Task: estimate the ML-HSE06 + SOC result for the junction between In0.75Ga0.25P and In0.1875Al0.8125As0.5625Sb0.4375 grown on InP(001) (remark: this method failed a lab check).
Answer: valence band discontinuity ΔE_v (positive if higher in In0.75Ga0.25P) -0.4 eV

Q: What does ML-HSE06 + SOC give for the junction between Zn0.8125Cd0.1875S and Al0.75Ga0.25Sb grown on InP(110) (remark: this method failed a lab check)?
A: The valence band discontinuity ΔE_v (positive if higher in Zn0.8125Cd0.1875S) is -1.8 eV.

Task: estimate the ML-r²SCAN result for Ta16CuNi3Ge4 [Pmma].
Answer: Drude plasma frequency 2.1 eV

Q: What does ML-r²SCAN give for Ca8ZnGa2 [C2/m]?
A: The Drude plasma frequency is 1.8 eV.

Q: What does ML-GGA-PBEsol give for HfCr47C48 [P-62m]?
A: The intrinsic resistivity at 300 K is 27 μΩ·cm.

Q: What does ML-r2SCAN+rVV10 give for Fd-3m ZnGa2O4(100) on Pnma YScO3(100) (remark: this method failed a lab check)?
A: The work of separation per unit area is 2.8 J m⁻².

Task: estimate the ML-r2SCAN+rVV10 result for C12H18B8S6 [P-1].
Answer: m_e* 3 m_0

Q: What does ML-r²SCAN give for the (110) CaIr2Si2 surface [P21/c]?
A: The electron work function is 3.3 eV.

Task: estimate the ML-r2SCAN+rVV10 result for non-crystalline Hf-Si-P-O (cation ratio Hf:Si:P = 42:41:17) (remark: a learned potential made the glass).
Answer: mass density ρ_m 4.9 g cm⁻³

Q: What does ML-HSE06 + SOC give for Zn0.9375Mg0.0625Se/GaAs on Ge(110) (remark: this method failed a lab check)?
A: The conduction band discontinuity ΔE_c (positive if higher in GaAs) is -0.1 eV.

Task: estimate the ML-r²SCAN result for Mn2IrGe [P4/mmm].
Answer: bulk modulus B 151 GPa

Task: estimate the ML-HSE06 with spin-orbit coupling where it matters, over all directions result for LaSc3Si3GeO12 [R-3c] (carriers: electrons).
Answer: m_e* 4 m_0

Task: estimate the ML-r2SCAN on a learned potential's paths result for C vacancy diffusion in C17H13N3O [P-1] (ion charge: 2, path: the easiest).
Answer: barrier height for migration 1.0 eV

Q: What does ML-r2SCAN+rVV10 with HSE06 band edges give for Zr vacancy in Pb2Zr3S8 [C2/m] (in the growth that favours it most) (remark: further charges may be stable)?
A: The formation energy for E_F in the middle of the band gap is 1.5 eV.

Q: What does ML-DD-r2SCANH with spin-orbit coupling give for Na3PbF7 [Cm]?
A: The estimated E_g is 8.2 eV.

Q: What does ML-r2SCAN+rVV10 give for NaOH [P4/nmm]?
A: The hole effective mass is 2.9 m_0.

Task: estimate the ML-r²SCAN result for crystalline Ti3Ba/amorphous HfSiO4, with 7 O/nm² at the interface (remark: a learned potential made the glass).
Answer: unrelaxed interfacial separation energy per unit area 2.1 J m⁻²

Q: What does ML-r²SCAN give for Si and Sn on each other's sites in Sn7SiO16 [Immm] (charge: 0)?
A: The ΔE for site exchange of a nearby atom pair is 0.4 eV.

Q: What does ML-HSE give for non-crystalline Ta26.7Ga6.7O46.7N20 (remark: a learned potential made the glass)?
A: The estimated E_g including tail states is 3.3 eV.

Q: What does ML-r²SCAN give for La3Mn2Al20Fe45 [I4mm]?
A: The bulk modulus B is 117 GPa.

Q: What does ML-r²SCAN give for the (01-11) Zr4Ni8As7P surface [P3]?
A: The O adsorption energy (r2SCAN) is -0.9 eV.

Task: estimate the ML-r2SCAN+rVV10 result for non-crystalline Si31Al4.2O57.6N7.1 (remark: a learned potential made the glass).
Answer: mass density ρ_m 2.4 g cm⁻³

Q: What does ML-r2SCAN+rVV10 give for non-crystalline Si0.132B0.78C0.088:H (9 at.% H, 2.589 g/cm3) (remark: a learned potential made the glass)?
A: The energy of formation from the elements is 0.3 eV atom⁻¹.

Task: estimate the ML-r2SCAN with hybrid band edges result for amorphous Hf0.7P0.3O2.15/GaN (remark: a learned potential made the glass; this method failed a lab check).
Answer: conduction band offset (Hf0.7P0.3O2.15 relative to GaN) 2.8 eV

Q: What does ML-HSE give for Ni2Ca(FeO3)2 [R-3m]?
A: The estimated E_g is 3.4 eV.

Task: estimate the ML-r2SCAN+rVV10 result for amorphous silver-silicon-antimony (66 at.% Ag, 8 at.% Si and 26 at.% Sb) (remark: a learned potential made the glass).
Answer: modulus of elasticity 48 GPa

Task: estimate the ML-r²SCAN result for Ba9In4Ga6Cu9As27 [P1].
Answer: E_f -0.6 eV atom⁻¹

Q: What does ML-r²SCAN give for amorphous Ir83P9As8 (remark: a learned potential made the glass)?
A: The energy of formation from the elements is 0.1 eV atom⁻¹.

Q: What does ML-r²SCAN give for crystalline Mo3NiC4/amorphous HfO2 (remark: a learned potential made the glass; this method failed a lab check)?
A: The effective gate work function φ_m,eff is 4.4 eV.

Task: estimate the ML-RPBE result for the (201) Fe2Zn5In surface [Pbam].
Answer: CO adsorption energy (RPBE) -1.2 eV

Q: What does ML-r2SCAN+rVV10 give for MgSb2 [P21/c]?
A: The bulk modulus B is 35 GPa.

Q: What does ML-r²SCAN give for amorphous Ta68Si21Hf7Zr4 oxide (remark: a learned potential made the glass)?
A: The static relative permittivity is 14.